Estimated by a model fitted to DFT

At the ML-predicted HSE06 level, a $\mathrm{Li_{i}}$-$\mathrm{Si_{i}}$ pair in alpha-quartz SiO$_2$ (No. 154) shows an E$_{bind}$ (energy cost of separating the pair) for neutral defects of 3.27 eV.
According to ML-HSE06, interstitial Cr next to interstitial Na in diamond cubic Si (Fd-3m) has an E$_{bind}$ (energy cost of separating the pair) for $\mathrm{Cr_{i}}^{1+}$ + $\mathrm{Na_{i}}^{1+}$ ⇌ ($\mathrm{Cr_{i}}$-$\mathrm{Na_{i}}$)$^{2+}$ of -0.18 eV.
According to estimated HSE06, Al on Zr's site next to Zn on Zr's site in monoclinic ZrO2 (P21/c) has an E$_{bind}$ (energy cost of separating the pair) for neutral defects of 1.29 eV.
According to ML-estimated HSE06, a $\mathrm{Ba_{Zr}}$-$\mathrm{N_{O}}$ pair in ZrHfO$_4$ (No. 7) (ordered alloy) has an E$_{bind}$ (energy cost of separating the pair) for $\mathrm{Ba_{Zr}}^{2-}$ + $\mathrm{N_{O}}^{1-}$ ⇌ ($\mathrm{Ba_{Zr}}$-$\mathrm{N_{O}}$)$^{3-}$ of -0.66 eV.